Calculated results with some random noise added

zinc-blende ZnS [F-43m], Cl on S's site next to interstitial H | approximate hybrid DFT (HSE06) (remark: Cl_S–H_i(+2) is lower with its parts further apart) | binding energy Eb (positive if bound) for p-type limit, EF = Ev -0.56 eV
monoclinic HfO2 [P21/c], interstitial N next to interstitial N | approximate hybrid DFT (HSE06) | (+4/+2) CTL above the VBM 1.09 eV
monoclinic gallia, Ti atom occupying a Ga lattice site next to an Al atom occupying a Ga lattice site | approximate hybrid DFT (HSE06) | binding energy Eb (positive if bound) for (Al_Ga-Ti_Ga) (q = +1) from Al_Ga (q = 0) + Ti_Ga (q = +1) -0.48 eV
4H-SiC [P63mc], Mg on Si's site next to Si on C's site | approximate hybrid DFT (HSE06) | (0/−1) CTL below the CBM 1.54 eV